Surrogate-model predictions

crystal & theory & remark & work of separation W_sep [J/m2] \\
\hline
Ag(111) on NiSi(210) (MnP structure) & ML-r²SCAN+rVV10 & this method has passed no lab check, and failed one on pairs that react & 2.2 \\
Fm-3m InTe(100) on I23 Bi12SiO20(100) & ML-r²SCAN+rVV10 & this method failed a lab check: work of separation & 0.68 \\
magnesium(0001)/SrMg2Bi2(10-11) & ML-r²SCAN+rVV10 & this method failed a lab check: work of separation & 0.62 \\
hafnium tritelluride (001)/rhodium monotelluride (10-10) & ML-r²SCAN+rVV10 & - & 0.4 \\
P63/mmc Tm(0001) on Fm-3m TiC(100) & ML-r²SCAN+rVV10 & - & 3.05 \\
Nb3Si(100)/molybdenum phosphide (10-10) & ML-r²SCAN+rVV10 & - & 3.53 \\
TmTl(110)/dicalcium silicate (010) & ML-r²SCAN+rVV10 & this method failed a lab check: work of separation & 1.47 \\
tetragonal molybdenum dioxide (101)/YAg(110) & ML-r²SCAN+rVV10 & - & 3.03 \\
titanium diboride (0001)/iron platinum (100) & ML-r²SCAN+rVV10 & - & 5.51 \\
Hf3AlN(001)/zinc aluminate (110) & ML-r²SCAN+rVV10 & this method failed a lab check: work of separation & 2.13 \\
germanium monosulfide (001)/cesium bromide (110) & ML-r²SCAN+rVV10 & - & 0.25 \\
LiPb(01-12)/Ti2AlC(0001) & ML-r²SCAN+rVV10 & - & 2.46 \\
TiAlN2(001) [rock salt (100)]/Ti2InN(10-10) & ML-r²SCAN+rVV10 & - & 2.02 \\
potassium chloride (100)/MgSe2(110) & ML-r²SCAN+rVV10 & - & 0.35 \\
P63/mmc Ru(0001) on Fd-3m ZrW2(100) & ML-r²SCAN+rVV10 & - & 5.14 \\
P63/mmc Hf(10-11) on Fm-3m Rh2P(110) & ML-r²SCAN+rVV10 & - & 4.22 \\
dihafnium silicide (101)/molybdenum phosphide (10-11) & ML-r²SCAN+rVV10 & - & 4.09 \\
P4132 Nb3Al2C(100) on Pnma HfSi(210) & ML-r²SCAN+rVV10 & - & 3.14 \\
Zr3Si(100)/cubic zinc sulfide (110) & ML-r²SCAN+rVV10 & this method failed a lab check: work of separation & 2.35 \\
SrMg2As2(10-11)/Ba2NF(0001) & ML-r²SCAN+rVV10 & - & 0.82 \\
TaNi3(100)/lead(110) & ML-r²SCAN+rVV10 & - & 2.28 \\
Fm-3m Cu(110) on R-3m La2GeI2(0001) & ML-r²SCAN+rVV10 & this method failed a lab check: work of separation & 0.55 \\
potassium(100)/TiTc(100) & ML-r²SCAN+rVV10 & - & 1.08 \\
niobium tetratelluride (100)/MgAl2Se4(0001) & ML-r²SCAN+rVV10 & this method failed a lab check: work of separation & 0.23 \\